Rough figures, taken from calculations and perturbed at random

According to approximate HSE06, substitutional Sc on the Hf sublattice next to Ta replacing a Hf atom in monoclinic HfO2 has a complex binding energy for total charge +1 of 0.31 eV.